This document contains no calculations or measurements, only machine-learned estimates of what each named method would give. Some random noise has been added.

The entry for a pair of adjacent defects in C comprising the Na-on-C substitution and Mg substituting for C records the surrogate HSE06 association energy (energy released on pairing, with all species neutral) as 4.57 eV.
Method: surrogate HSE06; property: neutral-state binding energy; structure: the 1NN complex of an empty O lattice site with Ge occupying one Al site in α-Al2O3; value: 2.6 eV.
The short answer is that the surrogate r2SCAN relaxed work of separation for an interface holding P at a dose of 1.2e15 cm^-2 between NiAl(110) and N-ended Ta2N(-12-11) (ε-Fe2N structure) (remark: not checked against measurements) is 1.70 J/m2.
With exchange and correlation described by surrogate r2SCAN+rVV10, the work of adhesion (energy per area to part the interface into relaxed surfaces, leaving the impurity where the energy is lower) for bixbyite-type Y2O3(110) coated with Cr(110), with 11.4 N atoms per square nanometre at the boundary (remark: this method failed a lab check: a work of adhesion's change between two substrates) is about 1.1 J/m2.
For the Ti interstitial bound to a monovacancy with one Al substituted in its first shell in Ge (Fd-3m) (remark: all defects neutral), the binding energy of the added interstitial at the surrogate HSE06 level of theory is 2.67 eV.
The surrogate r2SCAN+rVV10 value of the work of separation for a layer of Pd(111) on a substrate of sinoite-type Si2N2O(110) with 10.9 O atoms per square nanometre sandwiched between them (remark: this method failed its lab check) is about 2.1 J/m².
Note that the surrogate r2SCAN dopant segregation energy for an extra Ag atom between lattice sites at the buried interface of amorphous SiO2-covered Ge(001) (remark: an idealized interface; a learned potential made the glass) is about -1.3 eV.
System: Li occupying one Ga site and the P_Ga substitutional defect on neighbouring sites in wurtzite GaN; functional: surrogate HSE06; binding energy (energy released when two neutral defects form a neutral pair): about 4.1 eV.
With exchange and correlation described by surrogate HSE06, the interstitial trapping energy for a vacant site bordered by three Bi in substitutional positions in Si (Fd-3m) after capturing an extra Pt atom between lattice sites (remark: all defects neutral) is 1.28 eV.
For reference, the surrogate r2SCAN+rVV10 relaxed interfacial work of separation for Pd(111) on MoC(10-10) (tungsten carbide structure) with N at a dose of 7.3e14 cm^-2 where the two meet (remark: this method has passed no lab check, and failed one on pairs that react) is 2.98 J/m2.
The surrogate HSE06 result for the neutral-state binding energy of the 1NN complex of the As_Ge substitutional defect with interstitial Cu in SiGe, ordered as zinc blende (the real alloy is random) is about 0.27 eV.
Modelling the first-neighbour pair formed by P occupying one Si site and an interstitial Fe atom in hafnon, HfSiO4 with surrogate HSE06, one finds that the pair binding energy (energy of the isolated neutral defects minus that of the neutral pair) is about 0.8 eV.
Estimated binding energy of the added interstitial for a vacancy whose nearest neighbours include four As in silicon after capturing a single Fe interstitial (remark: all defects neutral) (surrogate HSE06): 1.80 eV.
For the Sn(100)-on-rhombohedral MoB2-type MoB2(10-14) interface carrying 4.3 atoms of Al per square nanometre (remark: not checked against measurements), the relaxed adhesion energy (work per area to split the interface, minimized over which surface keeps the impurity) expected from surrogate r2SCAN is about 1.0 J/m2.
Applied to the complex formed when an extra Fe atom between lattice sites joins the vacancy-dopant cluster In2V in Si (remark: all defects neutral), surrogate HSE06 gives the interstitial-to-cluster binding energy as about 2.0 eV.
